Machine-learning estimates, not calculations

hexagonal GaN(0001)B/trigonal MgCl2(0001) interface; ML-estimated r2SCAN+rVV10; work of separation: 0.2 J/m²